ML estimates for possibly hypothetical materials (not calculations)

Q: What does ML-r2SCAN+rVV10 give for Ta(110) on MoO2(100) (tugarinovite structure) (remark: this method failed a lab check)?
A: The work of separation W<sub>sep</sub> is 3.28 J m⁻².

Q: What does ML-r2SCAN+rVV10 give for LaSnPO4 (space group P3)?
A: The formation enthalpy is -2.66 eV atom⁻¹.

Q: What does ML-r2SCAN meta-GGA give for InAl<sub>2</sub>F<sub>9</sub> (space group P321)?
A: The ε<sub>∞</sub> is 1.99.

Q: What does ML-r2SCAN meta-GGA give for melt-quenched amorphous SiLaPCaO<sub>x</sub> (Si:La:P:Ca = 58:22:12:8) (remark: a learned potential made the glass)?
A: The total dielectric constant (electronic + ionic) is 8.3.

Q: What does ML-r2SCAN+U and HSE06 give for Mn<sub>3</sub>V<sub>2</sub>Ni<sub>2</sub>PO<sub>15</sub> (space group P-1)?
A: The total (electronic + ionic) dielectric constant is 11.3.

Task: estimate the ML-r2SCAN meta-GGA result for the Nb<sub>2</sub>Ru<sub>7</sub>(131) surface (space group Fmmm).
Answer: workfunction 4.67 eV

Q: What does ML-r2SCAN meta-GGA give for a-(Al2O3)0.383(Ta2O5)0.18(SiO2)0.344(TiO2)0.094 (remark: a learned potential made the glass)?
A: The estimated bandgap energy with band tails included is 3.44 eV.

Q: What does ML-r2SCAN with HSE06 band edges give for VSi2 on c-BN(110) (remark: this method failed a lab check)?
A: The Schottky barrier to the conduction band is 2.96 eV.

Q: What does ML-HSE06 hybrid DFT give for C<sub>18</sub>H<sub>10</sub>Br<sub>2</sub> (space group P-1)?
A: The estimated band-gap energy is 3.15 eV.

Q: What does ML-r2SCAN+rVV10 with HSE06 band edges give for ML GeS on a Sb(0001) electrode (remark: this method failed a lab check)?
A: The Schottky barrier to the conduction band is 1.16 eV.

Task: estimate the ML-r2SCAN+U and HSE06 result for Sr<sub>3</sub>Co<sub>3</sub>Mo<sub>4</sub>Pt<sub>6</sub>O<sub>24</sub> (space group Cmmm).
Answer: total (electronic + ionic) dielectric constant 15.9

Q: What does ML-r2SCAN+rVV10 give for ML GaSe on a NiAl(110) electrode?
A: The ideal work of separation (unrelaxed) is 0.32 J m⁻².

Q: What does ML-r2SCAN+rVV10 with HSE06 band edges give for a cubic TaIr<sub>3</sub>(100)/tetragonal NiSi<sub>3</sub>P<sub>4</sub>(102) stack (remark: this method failed a lab check)?
A: The Schottky barrier to the conduction band is 0.50 eV.

Task: estimate the ML-r2SCAN+rVV10 result for melt-quenched amorphous Ag–S (16 at.% Ag and 84 at.% S) (remark: a learned potential made the glass).
Answer: Young's modulus (Y) 19.7 GPa

Q: What does ML-HSE06 hybrid DFT give for Mg<sub>2</sub>Ta<sub>2</sub>O<sub>7</sub> (space group P2<sub>1</sub>/c)?
A: The estimated band-gap energy is 5.15 eV.

Q: What does ML-r2SCAN meta-GGA give for the Fe<sub>3</sub>AlSi<sub>2</sub>(10-13) surface (space group P-3m1)?
A: The surface formation energy is 2.39 J m⁻².